Surrogate-model predictions

cubic Cu(100)/hexagonal Zr5Al3C(10-10) was studied in ML-predicted r2SCAN+rVV10, where its work of separation equals 3.33 J/m².
Within ML-predicted r2SCAN+rVV10, tetragonal Pd4S(001)/cubic CoSi(100) is found to have a work of separation of 3.72 J/m².
Within ML-predicted r2SCAN+rVV10, cubic LaH2(110)/W(110) (Im-3m) is found to have a work of separation of 1.89 J/m².
Mo(110)/WO3(001) (monoclinic tungsten trioxide type) was studied in ML-predicted r2SCAN+rVV10 (remark: this method failed a lab check: a work of adhesion's change between two substrates), where its work of separation equals 1.96 J/m².